# ML estimates (not first-principles results)

[ML-r2SCAN+U] monoclinic BaCo₂O₄ (#11) (remark: without LO-TO splitting): highest zone-center phonon frequency = 638 cm⁻¹
[ML-r²SCAN] triclinic K₂CaO₂ (#2) (remark: without LO-TO splitting): highest zone-center phonon frequency = 494 cm⁻¹
[ML-r²SCAN] triclinic Bi₇AlTi₁₆O₄₄ (#1) (remark: without LO-TO splitting): highest zone-center phonon frequency = 888 cm⁻¹
[ML-r2SCAN+U] Tc11VO18 (P3) (remark: without LO-TO splitting): highest zone-center phonon frequency = 723 cm⁻¹